Estimated by a model fitted to DFT

compound, symmetry, case, functional, remark, transition level above valence band (+3/+2) [eV]
4H-SiC, P63mc, S atom occupying a C lattice site paired with a F atom occupying a C lattice site, ML-DFT-HSE06, shallow levels aren't counted, 1.85